Neither calculated nor measured, every value below is a machine-learned model's estimate of what the named method would find. Some random noise has been added.

Within surrogate r2SCAN, the interfacial dopant segregation energy for one C atom in place of a host Si atom at the junction of Zr5Ge3 (Mn5Si3 type) and Si (001) (remark: an idealized interface) comes to -0.69 eV.
[surrogate r2SCAN] The energy of segregation (dopant at the optimal interface site minus dopant in the semiconductor) for an extra Nb atom between lattice sites at the boundary between Si (110) and a film of Hf2Cu (remark: an idealized interface) is -1.8 eV.
For P on a host lattice site located at the Si (110)/HfGe (FeB type) boundary (remark: an idealized interface), the surrogate r2SCAN interface segregation energy (referenced to the dopant inside the semiconductor, negative if the best interface site attracts it) is about -1.14 eV.
For Zn on SiGe (110) with substitutional Bi on the Si site at the interface (remark: an idealized interface), the interfacial dopant segregation energy at the surrogate r2SCAN level of theory is -1.5 eV.
For an interface between Ir2Si and SiGe (110) containing Hf at an interstitial site (remark: an idealized interface), surrogate r2SCAN gives the segregation energy (dopant energy at the best interface site minus that inside the semiconductor) as -3.2 eV.
The entry for the Sn_Si substitutional defect at the interface of Si (110) with an overlayer of V3Si (remark: an idealized interface) records the surrogate r2SCAN segregation energy (minimum dopant energy over interface sites minus its energy within the semiconductor) as about -0.04 eV.
For the interface segregation energy (referenced to the dopant inside the semiconductor, negative if the best interface site attracts it) of one Hf atom in an interstitial position at the interface between MoSi2 and Ge (111) (remark: an idealized interface), surrogate r2SCAN yields -2.7 eV.
Based on surrogate r2SCAN, the interfacial dopant segregation energy for substitutional Si on the Ge site at the TiSi (FeB type)/Ge (111) interface (remark: an idealized interface) is estimated at about -0.4 eV.
The segregation energy (negative when the best interface site is more stable than a site inside the semiconductor) that surrogate r2SCAN assigns to the S_i defect at the junction of Ti3Pt5 and Si (111) (remark: an idealized interface) is about -1.4 eV.
When an interstitial S atom at the Fe/Ge (110) interface (remark: an idealized interface) is treated with surrogate r2SCAN, the interface segregation energy (lowest-energy interface site minus semiconductor bulk site) is -3.7 eV.
The bulk-to-interface segregation energy obtained with surrogate r2SCAN for Al occupying one Si site at the interface that Si (111) forms with Ir2Si (Co2Si type) (remark: an idealized interface) is about -1.98 eV.
In the surrogate r2SCAN description of the Si-on-Ge substitution at the buried interface of La5Si3 (relaxed from COD 1531377)-covered Ge (111) (remark: an idealized interface), the interfacial segregation energy is -0.02 eV.
Going by surrogate r2SCAN, the interfacial segregation energy (energy at the preferred interface site, taking the semiconductor interior as zero) for Co at an interstitial site at the boundary between Si (001) and a film of Gd (remark: an idealized interface) should be -3.1 eV.
For an interface between Ir (fcc) and Si (110) containing Mg on the Si sublattice (remark: an idealized interface), the interfacial dopant segregation energy expected from surrogate r2SCAN is about -3.55 eV.
This section concerns the a-Y0.8Al0.2O1.5/Si (001) heterointerface hosting Al on a host lattice site (remark: an idealized interface; a learned potential made the glass), whose best-site segregation energy (interface minus semiconductor interior) in surrogate r2SCAN is about -1.06 eV.
In the case of an interstitial Zn atom where YIn3 meets Si (001) (remark: an idealized interface), the segregation energy (minimum dopant energy over interface sites minus its energy within the semiconductor) from surrogate r2SCAN is -1.62 eV.
